Surrogate-model predictions

formula	space group	system	method	remark	result
monoclinic HfO<sub>2</sub>	P2<sub>1</sub>/c	arsenic-silicon pair (As<sub>O</sub>–Si<sub>Hf</sub>)	ML-HSE06 hybrid DFT	-	binding energy of the complex (neutral pair from neutral constituents, > 0 is attractive) 1.93 eV
alpha-quartz GeO<sub>2</sub>	-	hafnium-copper pair (Hf<sub>Ge</sub>–Cu<sub>i</sub>)	ML-HSE06 hybrid DFT	-	binding energy of the complex ((Hf<sub>Ge</sub>-Cu<sub>i</sub>)′ formed from Hf<sub>Ge</sub><sup>×</sup> + Cu<sub>i</sub>′, > 0 is attractive) 0.62 eV
4H-SiC	P63mc	Ag on Si's site next to Ga on Si's site	surrogate HSE06 hybrid DFT	-	binding energy of the complex ((Ag<sub>Si</sub>-Ga<sub>Si</sub>)<sup>×</sup> formed from Ag<sub>Si</sub><sup>×</sup> + Ga<sub>Si</sub><sup>×</sup>, > 0 is attractive) 0.44 eV
GaN	-	silicon-copper pair (Si<sub>Ga</sub>–Cu<sub>i</sub>)	ML-predicted HSE06 hybrid DFT	shallow levels aren't counted	(0/2+) transition level below the conduction band 0.65 eV